compound; space group; case; theory; remark; result
glassy SiO2-Y2O3-SrO (molar ratio 51.8:20.5:27.7); -; -; an ML model of a learned potential; -; density 3.92 g/cm^3
amorphous Mg34Al32S27Ta7 oxynitride with 28% N; -; -; ML-r2SCAN; a learned potential made the glass; formation energy -2.33 eV/atom
ZnMg15Se8S8; P3m1; -; ML-r2SCAN; -; hole eff. mass 1.58 m_e
Cr10H6PbI4; Cc; -; ML-r²SCAN+rVV10; -; K_0 30.4 GPa
Zr; Im-3m; dilute Cr solute; ML-r2SCAN; -; solution enthalpy referenced to the pure solute element 0.59 eV
Na2TeO3; P-3; -; ML-r2SCAN; -; clamped-ion dielectric permittivity ε(∞) 2.91
Mg2O3H3Cl; Pnma; Nb_Mg center, in the growth that favours it most; ML-r²SCAN with HSE06 band edges; further charges may be stable; defect formation energy with E_F halfway between the VBM and CBM 2.91 eV
BaLaSrS3; Pnma; -; ML-r²SCAN+rVV10; -; ΔH_f -2.39 eV/atom
GaPd3S; P21; -; ML-r2SCAN; -; ΔH_f -0.47 eV/atom
glassy Se76In24; -; -; ML-r²SCAN+rVV10; a learned potential made the glass; density 5.05 g/cm^3
amorphous SiO2–HfO2 dielectric stack incorporating a layer of B–La–O with cation fractions of 50% B and 50% La; -; -; ML-r2SCAN; "a learned potential made the glass; this method failed a lab check; the HfO2 is largely crystalline"; gate threshold voltage shift -0.466 V
Hg7CrLa6O18; P-1; at 300 K; ML-r²SCAN+U; -; isotopically pure lattice thermal conductivity 2.86 W/m-K
NaBiSiO5; Pnma; Bi vacancy; ML-HSE06; further charges may be stable; (0/1−) CTL above the VBM 2.01 eV
Fe4Nb4Ge7; I4/mmm; (110) surface plane; ML-r2SCAN; -; E_surf 1.62 J/m2
amorphous Tb0.5Zr0.5O1.5N0.17 on Ge; -; -; ML-r²SCAN with hybrid band edges; "a learned potential made the glass; this method failed a lab check; 4f levels left out"; electron barrier from Ge into Tb0.5Zr0.5O1.5N0.17 2.20 eV
Mg2AlBO4F2; Pnma; -; ML-HSE06; -; predicted electronic band gap 7.68 eV